Y-Mg-Pt compound Y3MgPt12 (space group P4/mmm) / ML-r2SCAN / plasma frequency ωp 4.25 eV
Y-Ag-Au compound Y4AgAu (space group I422), (100) face / ML-PBEsol / specific surface energy 1.12 J/m^2
cotunnite-type MgH2(101) surface, from the bulk band edges / ML-r2SCAN / ionization potential (IP) 6.18 eV
melt-quenched amorphous Ta2O5-SiO2-TiO2 (molar ratio 36.1:51.7:12.2) / ML-r2SCAN+rVV10 (remark: a learned potential made the glass) / Young's modulus (Y) 78 GPa
thulium rhenium oxide Tm5Re2O12 (space group C2/m), O vacancy (V_O) / ML-r2SCAN with HSE06 band edges (remark: further charges may be stable; 4f levels left out) / acceptor ionization energy (0/−1) 1.17 eV
orthorhombic BaGeO3 (001)/tetragonal Sm2O2Te (101) heterointerface / ML-r2SCAN+rVV10 with HSE06 band edges (remark: 4f levels left out) / VBO (BaGeO3 − Sm2O2Te) -3.68 eV
Bi2Te2Se (space group R-3m), Te on the Se site (Te_Se), in the growth limit that most favours this defect / ML-r2SCAN+rVV10 with HSE06 band edges (remark: further charges may be stable) / energy of defect formation with the Fermi level at the gap centre 0.10 eV
Ca2Ge3B10Pd6Rh9 (space group Cm), neutral B vacancy (V_B), μ_B at the B-rich limit / ML-r2SCAN / energy of formation 0.63 eV
film of Cr2AlC on GaAs (001) / ML-r2SCAN / interface energy per unit area 1.34 J/m^2
melt-quenched amorphous Hf0.55Al0.45O1.62N0.1 / ML-r2SCAN+rVV10 (remark: a learned potential made the glass) / Young's modulus (Y) 158 GPa
ordered Mg0.6Zn0.4BeTe2 (space group P1) / ML-r2SCAN+rVV10 / estimated band gap 2.60 eV
MnZnSiO4 (space group C2) / ML-r2SCAN / me* 0.43 m0